Surrogate-model predictions

formula & symmetry & case & functional & remark & result \\
\hline
tetragonal SrTiO3 & - & complex of an As_Sr substitution and a rhenium atom occupying a strontium site & ML-predicted HSE06 & - & binding energy (Fermi level at mid-gap) 0.39 eV \\
α-quartz SiO2 & - & P on the Si sublattice in the first coordination shell of an extra K atom between lattice sites & ML-predicted HSE06 & - & binding energy for P_Si(-1) + K_i(+1) → P_Si–K_i(0) 2.17 eV \\
wurtzite ZnO & - & single Re atom replacing Zn as a nearest neighbour of a vacant Zn site & ML-predicted HSE06 & - & neutral binding energy 4.81 eV \\
wurtzite AlN & P63mc & Si at a site normally held by N with the Zr_Al substitutional defect as its nearest neighbour & estimated HSE06 & shallow levels aren't counted & +3/+2 level below the conduction band minimum 4.78 eV \\
cubic Y2O3 & Ia-3 & Zn_Y-Li_i pair & surrogate HSE06 & shallow levels aren't counted & ε(0/-2) referenced to the valence band edge 4.91 eV \\
diamond-cubic Ge & Fd-3m & In on Ge's site next to interstitial N & ML-predicted HSE06 & - & E_B (neutral) 1.02 eV \\
monoclinic HfO2 & - & Lu_Hf-Hf_i pair & ML-HSE06 & shallow levels aren't counted & transition level for +1/0 relative to the VBM 4.72 eV \\
4H-SiC & - & Au_Si-Sc_Si complex & surrogate HSE06 & - & fixed-charge binding energy for Au_Si(0) + Sc_Si(-1) → Au_Si–Sc_Si(-1) 0.24 eV \\
bixbyite In2O3 & - & W_In substitution next to a W_In substitution & ML-HSE06 & - & binding energy of the +5 complex -1.73 eV \\
bixbyite Sc2O3 & - & iron on the scandium site next to a nitrogen atom at an interstitial site & surrogate HSE06 & shallow levels aren't counted & transition level above valence band (-2/-3) 4.55 eV \\
wurtzite GaN & - & Be atom at an interstitial site next to interstitial Ni & surrogate HSE06 & shallow levels aren't counted & transition level above valence band (+2/0) 3 eV \\
monoclinic ZrO2 & - & Ca substituting for Zr directly beside an extra Be atom between lattice sites & ML-HSE06 & shallow levels aren't counted & transition level above valence band (0/-2) 4.75 eV \\
HfZrO4 & - & interstitial P in the +1 charge state, ordered ferroelectric & ML-estimated r2SCAN & - & kinetic barrier to long-range diffusion 1.06 eV \\
rutile SnO2 & - & nearest-neighbor pair of an O vacancy and a Si_O substitution & ML-estimated HSE06 & - & binding energy of the +2 complex 1.3 eV \\
c-Si & - & As_Si-Pd_Si complex & surrogate HSE06 & - & binding energy of the 0 complex 0.77 eV \\
quartz-type GeO2 & - & beryllium interstitial beside silicon replacing a germanium atom & surrogate HSE06 & - & binding energy for all-neutral constituents 0.27 eV \\
TiO2 & I41/amd & +2 state of interstitial Sn, anatase & surrogate r2SCAN & - & long-range migration barrier 1.22 eV \\
α-Al2O3 & - & 0 state of diffusing C interstitials & estimated HSE06 & - & migration barrier 2.48 eV \\
diamond (C) & - & complex formed by vanadium at an interstitial site and substitutional Sc & ML-estimated hybrid DFT (HSE06) & - & binding energy Eb (Sc_{C}^{-} + vanadium_{i}^{2+} → (Sc_{C}–vanadium_{i})^{+}, > 0 is attractive) 3.69 eV \\
CuAu-I ordered InGaAs2 & P-4m2 & interstitial H next to interstitial Na, an ordered alloy & ML-predicted HSE06 & - & energy released by the reaction H_i(+1) + Na_i(+1) + 2 e⁻ → H_i–Na_i(0) 0.02 eV \\
GaAs & F-43m & vacancy-mediated C diffusion, zinc-blende, on As's site, paired with a vacancy of As, charge -2 & ML-estimated r2SCAN & - & diffusion barrier 2.54 eV \\
β-Ga2O3 & - & P_O substitutional defect and a single Ge atom replacing Ga side by side & ML-estimated HSE06 & shallow levels aren't counted & E(+4/+2) − E_VBM 1.38 eV \\
hexagonal La2O3 & - & Ba on La's site next to N on O's site & estimated HSE06 & shallow levels aren't counted & transition level above valence band (+4/+3) 1.27 eV \\
wurtzite BeO & - & 1NN complex of substitutional N on the O site with the La-on-Be substitution & ML-estimated HSE06 & - & binding energy (positive if they attract) (Fermi level at the valence band's top) -0.34 eV \\
MgO & Fm-3m & O at a site normally held by Mg and a single Co interstitial on neighbouring sites & ML-predicted HSE06 & shallow levels aren't counted & transition level below conduction band (+1/0) 2.68 eV \\
h-BN & - & Hf on the B site paired with Nb on the B site & estimated HSE06 & shallow levels aren't counted & energy of the +1/0 transition above the valence band top 3.62 eV \\
rhombohedral LaAlO3 & - & Nb substituting for Al in the first coordination shell of the Ga_O substitutional defect & surrogate HSE06 & shallow levels aren't counted & ε(+5/+3) above the valence band maximum 2.16 eV \\
litharge-type SnO & - & one Mg atom in place of a host Sn atom adjacent to Ti substituting for Sn & estimated HSE06 & shallow levels aren't counted & 0/-2 level below the conduction band minimum 0.12 eV \\
HfSiO4 & - & Cd on interstitial sites in the 0 charge state, zircon-type & ML-r2SCAN & - & kinetic barrier to long-range diffusion 0.34 eV \\
cubic InP & F-43m & nearest-neighbor pair of substitutional P on the In sublattice and substitutional Ga on the P sublattice & estimated HSE06 & - & neutral-state association energy 2.5 eV \\
β-Si3N4 & - & Sn occupying one Si site paired with the H interstitial at nearest-neighbour distance & ML-predicted HSE06 & shallow levels aren't counted & E(-1/-3) − E_VBM 5.14 eV \\
GaP & F-43m & +2 state of Ag interstitial, zinc-blende & estimated r2SCAN & - & migration energy 0.56 eV \\